These calculated values have been blurred a little, so none is exact.

Evaluating the hole barrier from the lower sheet into the upper for the 2D heterostructure HfSe3/BiITe (remark: this method failed a lab check: barrier for holes) with approximate r²SCAN+rVV10 with HSE06 band edges gives about -0.2 eV.
The approximate r²SCAN functional places the binding energy (positive if they attract) (Ga_Al(-2) + Ge_Al(-1) → Ga_Al–Ge_Al(-3)) for Ga at the Al position next to Ge at the Al position in α-Al2O3 (R-3c) (remark: some electrons of Ga_Al–Ge_Al(-3) may be the host's own; some electrons of Ga_Al(-2) may be the host's own) at -0.66 eV.
The short answer is that the approximate HSE06 with spin–orbit coupling segregation energy from the bulk for P_Ge at the a-Ti0.33(Si,Ge)0.67/Si0.5Ge0.5 contact (plane 4, site 4, 1 Ge + 3 Si neighbours, sample 2) is -0.63 eV.
Method: approximate r²SCAN+rVV10 with HSE06 band edges; property: electron barrier from the lower sheet into the upper; structure: the 2D heterostructure PdS2/MoSeS; value: 0.3 eV.
In the approximate r²SCAN+rVV10 with HSE06 band edges description of the 2D heterostructure WSeS/Mo0.75W0.25Te2 (remark: this method failed a lab check: barrier for holes), the hole barrier from the lower sheet into the upper is about 1.48 eV.
Modelling P at the Si position next to S at the O position in low quartz (SiO2) with approximate PBE0, one finds that the transition level above valence band (+2/+1) is about 0.65 eV.
With approximate HSE06, the transition level below conduction band (-2/-3) for Lu on Hf's site next to a vacancy of O in monoclinic HfO2 (P21/c) (remark: at or just beyond a band edge in HSE06) is 0.1 eV.
The table lists the approximate HSE06 metastable transition level below conduction band (-1/-2) for Cl at the O position next to Ta at the Zr position in monoclinic ZrO2 as about -0.18 eV.
Within approximate HSE06, the energy relative to the main interface site (in place of Al, in the interior of AlAs) for Si replacing Al or Ga at the interface of AlAs grown on GaAs(001) (areal density 1.56 × 10¹⁴ cm⁻²) comes to about 0.0 eV.
